stannite Cu2CoSnS4, copper vacancy migration, ion charge: 1, path: the easiest
functional: ML-HSE06 on a learned potential's paths
Em: 1.0 eV

ordered Hg0.5Mg0.5Te [P-4m2, tetragonal], tellurium hopping between interstitial positions, path: the easiest
functional: ML-r²SCAN+rVV10 on a learned potential's paths
Em: 0.2 eV